ML estimates.

ML-DFT-r2SCAN run on Sn6Zn5 (Cmmm) finished: plasma frequency ω_p = 6.74 eV
ML-DFT-HSE06 run on Na2B5C2N3 (C2/c), V_C defect (remark: further charges may be stable) finished: acceptor ionization energy (0/1−) = 1.93 eV
ML-DFT-r2SCAN run on Na2GeOS2 (Cmc21) finished: CBM effective mass = 0.41 m_e
ML-r2SCAN+rVV10 run on Sr3O2I2 (C2/m) finished: G-modulus = 15.7 GPa
ML-DFT-r2SCAN run on (0 1 0)-oriented Ta3WNi4B4 surface (Pmm2) finished: r2SCAN-calculated oxygen adsorption energy ΔE_O = -2.02 eV
ML-DFT-HSE06 run on LiMgAlSe3 (P21), V_Mg defect (remark: further charges may be stable) finished: acceptor ionization energy (0/1−) = 1.30 eV
ML-DFT-r2SCAN run on YRu7P2 (I4/mmm) finished: estimated band gap E_g = 0.00 eV
ML-DFT-r2SCAN run on Rb2Sc(HPO3)2Cl (P-3m1) finished: G-modulus = 17.3 GPa
ML-DFT-r2SCAN run on (1 1 -2)-oriented Nb2Te5 surface (C2/m) finished: WF = 4.83 eV
ML-r2SCAN+rVV10 run on (0 0 1)-oriented CsInBi2Sb2 surface (Pnma) finished: ionisation energy = 2.98 eV
ML-DFT-HSE06 run on Cs2Cu2PaTe4 (C2/m) finished: estimated band gap E_g = 1.30 eV
ML-DFT-r2SCAN run on BeGeAsP (I212121) (remark: without LO-TO splitting) finished: ω_max(Γ) = 566 cm^-1
ML-DFT-r2SCAN run on MgRuB (P6222) finished: plasma frequency ω_p = 2.81 eV
ML-r2SCAN+rVV10, quasi-harmonic to first order run on Ga2AlSe3 (P-31m) finished: α_V/3 at 300 K (r2SCAN) = 9.6 ppm/K
ML-r2SCAN with HSE06 band edges run on Ni3Si on AlGaN2(000-1) (remark: this method failed a lab check) finished: n-type Schottky barrier = 1.75 eV
ML-r2SCAN+rVV10 run on GeBPO5 (C2/c) finished: incompressibility = 61 GPa
ML-r2SCAN+rVV10 with HSE06 band edges run on TiN(001) on Al2O3(100) (β-gallia structure) finished: n-type Schottky barrier = 1.46 eV
ML-DFT-r2SCAN run on Pt3Cu/amorphous ZrO2 stack, with 2 O/nm² at the interface (remark: a learned potential made the glass) finished: unrelaxed W_sep = 2.05 J/m^2
ML-DFT-r2SCAN run on lanthanum tungsten nitride (LaWN3) (P21), (0 0 1) face, from the bulk band edges finished: ionisation energy = 5.46 eV
ML-DFT-r2SCAN run on BaZnSe2 (P21/c), temperature: 300 finished: r2SCAN-BTE orientationally averaged lattice thermal conductivity at 300 K in the isotopically pure limit = 0.84 W/(m K)
ML-DFT-r2SCAN run on Ba2BiInO6 (R-3) finished: hole effective mass m_h* = 1.64 m_e
ML-DFT-r2SCAN run on (11-20)-oriented Ca2In3Pd3Rh surface (P-3m1) finished: surface energy per unit area = 0.98 J/m^2
ML-DFT-r2SCAN run on LaRh4B4 (F222) finished: E_f = -0.66 eV/atom
ML-DFT-r2SCAN run on NiTi4S8 (C2/m) finished: G-modulus = 45.5 GPa